These calculated values have been blurred a little, so none is exact

formula, symmetry, case, theory, remark, result
wurtzite GaN, P63mc, As on N's site next to Zn on Ga's site, approximate HSE, As_N–Zn_Ga can rearrange into a lower defect, E(0/-) - E_VBM 0.89 eV
quartz (SiO₂), P3₂21, N_O-Hf_Si associate, approximate HSE, -, E(0/-) - E_VBM 3.98 eV
alpha-Al₂O₃, -, Oᵢ-Hf_Al associate, approximate HSE, the host may rearrange around Hf_Al–O_i(-2), E(-/2-) - E_VBM 8.32 eV
InGaZnO₄, P2/m, "V_Ga-Zn_Ga associate, ordered alloy structure", approximate HSE, the host may rearrange around Zn_Ga–v_Ga(0); the host may rearrange around Zn_Ga–v_Ga(-1), E(0/-) - E_VBM 1.46 eV
m-HfO₂, -, Y_Hf-Ta_Hf associate, approximate HSE, -, E(0/-) - E_VBM 4.83 eV
4H-SiC, P63mc, interstitial F, approximate HSE, -, E(+/-) - E_VBM 0.58 eV
bixbyite Y₂O₃, -, Zr_Y-Ca_Y associate, approximate HSE, -, E(+/0) - E_VBM 0.67 eV
m-ZrO₂, -, N_O-N_O associate, approximate HSE, -, E(2+/+) - E_VBM 3.22 eV
ordered Hf₀.₅Zr₀.₅O₂, Pc, "N_O-F_O associate, ordered alloy structure", approximate HSE, -, E(4+/2+) - E_VBM 1.44 eV
β-Ga₂O₃, -, V_O-Sn_Ga associate, approximate HSE, at or just beyond a band edge in HSE06, E(+/-) - E_VBM 3.97 eV
zinc blende Si₀.₅Ge₀.₅, F4̄3m, "V_Si-Sb_Si associate, ordered alloy structure", approximate HSE, Sb_Si–v_Si(0) can rearrange into a lower defect; Sb_Si–v_Si(-1) can rearrange into a lower defect; Sb_Si–v_Si can rearrange into a lower defect, E(0/-) - E_VBM 0.77 eV
rhombohedral LaAlO₃, -, F_O-Ca_La associate, approximate HSE, -, E(+/0) - E_VBM 0.54 eV
w-AlN, -, C_N, approximate HSE, -, E(+/0) - E_VBM 0.45 eV
zinc blende GaAs, F4̄3m, V_Ga-C_As associate, approximate HSE, C_As–v_Ga can rearrange into a lower defect, E(-/2-) - E_VBM 0.3 eV
diamond cubic Si, -, Cuᵢ-Ge_Si associate, approximate HSE, -, E(+/0) - E_VBM 0.98 eV
MgO, Fm3̄m, V_O-Li_Mg associate, approximate HSE, -, E(+/0) - E_VBM 3.89 eV